Estimates for ideal, clean interfaces

surrogate r2SCAN+rVV10 run on P63/mmc Mg(10-11)/Ibam Ti6Ge5(010) stack finished: ideal work of separation (W_sep) = 1.8 J/m²
surrogate r2SCAN+rVV10 run on Pnma MoO3(100)/I-42m Cu2ZnGeS4(001) stack finished: ideal work of separation (W_sep) = 0.6 J/m²